Estimates, from a fitted model

ML-estimated modulus of rigidity [GPa]
Nb₂SiMo₅, 120
Gd₀.₆La₀.₄ (No. 194), 18.0
Ti₀.₈Nb₀.₂, 27.3
Ba4F6O, 26.0
Gd2BaAl2O7, 94
Fe0.29Co3.71, 77
lanthanum monoxide (LaO), 66
CdCs₂O₂, 12.8
MgP₂, 24.9
Na₀.₈Li₀.₂F, 31.6
Ag₇S₅, 13.6
B₂N₃, 34.1
Cu₂CoZr₂, 44.0
BeGa2O4, 107
Cu₂CoGe₂O₇, 49.1
SrNaF₃, 30.0